A fitted model's guesses (not calculations)

| Crystal | Symmetry | Theory | Result |
|---|---|---|---|
| Mn solute in Rh at 400 K | - | ML-DFT (r2SCAN) | Gibbs energy of GB segregation -0.1 eV |
| FeSr₂BaO₅ | Immm | ML-r²SCAN+U | ħω_p 1.3 eV |